Surrogate-model predictions (not simulated directly):

Calculations on O6 Pd2 Ti1 in P4_2/mnm with ML-r2SCAN+U+rVV10 yield a bulk modulus of 240 GPa.
Calculations on Ca3AlSi3 in Imm2 with ML-r2SCAN yield a bulk modulus of 57 GPa.
Calculations on F5 Rb1 Ti1 in P4/mcc with ML-r2SCAN+rVV10 yield a bulk modulus of 29.9 GPa.
Calculations on Co6 Hf1 Sc5 in Cmmm with ML-r2SCAN yield a bulk modulus of 109 GPa.
Calculations on Ge7TeSe4O4 in C2/m with ML-r2SCAN yield a bulk modulus of 22.2 GPa.
With ML-r2SCAN, we obtain for H1 O5 Sc1 Sr4 in P-1 a bulk modulus of 88 GPa.
With ML-r2SCAN, we obtain for Co1 Pt1 Si1 in Ama2 a bulk modulus of 213 GPa.
With ML-r2SCAN, we obtain for Ca1 Co8 Nb1 Si4 in I4/mcm a bulk modulus of 173 GPa.
Calculations on Ba2 Gd1 Mg8 Y1 in R3 with ML-PBEsol yield a bulk modulus of 28.6 GPa.
With ML-r2SCAN, we obtain for As2 Mo1 Nb1 O16 Sb2 in Immm a bulk modulus of 164 GPa.
With ML-r2SCAN+rVV10, we obtain for Ca3 Se2 Te1 in Fdd2 a bulk modulus of 37.6 GPa.
Calculations on Cr1 Ir2 in I4/mmm with ML-r2SCAN yield a bulk modulus of 287 GPa.
With ML-r2SCAN+rVV10, we obtain for Sc5 Si1 Te4 in I4/m a bulk modulus of 68 GPa.
Calculations on Cs2 Fr2 O7 V2 in I4/mmm with ML-r2SCAN yield a bulk modulus of 28.6 GPa.
Calculations on Hf9Pd5Ge2O32 in P-42m with ML-r2SCAN yield a bulk modulus of 223 GPa.
Calculations on MoCo3Ni3 in P21/m with ML-PBEsol yield a bulk modulus of 249 GPa.